| crystal | symmetry | functional | result |
|---|---|---|---|
| tin molybdenum oxide SnMoO₅ | C2/c | ML-DD-r2SCANH with spin-orbit coupling | minimum direct energy gap less the fundamental gap with the dielectric-dependent hybrid DD-r²SCANH 0.05 eV |
| C₁₈H₁₈Cl₂N₂O₂ | P1̄ | ML-r2SCAN + SOC | conduction-electron spin splitting 0 meV |
| ordered Sr₀.₅Ba₀.₅F₂ | I4₁/a | ML-r2SCAN+U | estimated band gap volume deformation potential -4.7 eV |
| CaIr2AlSi | P4/nmm | ML-r²SCAN | transport spin polarization 10 % |
| lithium aluminum bromide LiAlBr₄ | P2₁/c | ML-r2SCAN+rVV10 | F_vib including zero-point energy at 200 K -6 meV/atom |
| SrYGa4 | I-4m2 | ML-r²SCAN | R at λ = 650 nm 46 % |
| manganese vanadium silicide MnV₂Si₃ | P6₃/mmc | ML-r²SCAN | interband contribution to ε2 at 3 eV 16 |
| intermetallic Ti₂Co₂Al | P4₂/mnm | ML-r²SCAN | R at λ = 650 nm 58 % |
| tantalum nickel sulfide Ta₂NiS₆ | Cc | ML-r²SCAN | elastic stiffness C12 16 GPa |
| La₂Sm₂Al₃Ga₂Si₃Pd₈ | P4̄m2 | ML-r²SCAN | vl 4.7 km s⁻¹ |
| intermetallic TiTa₂Mo₈ | C2/m | ML-r²SCAN | real dielectric function ε1(633 nm) -3 |
| Ca4Hf9Ti3 | I-4m2 | ML-r²SCAN | interband contribution to ε2 at 1.5 eV 26 |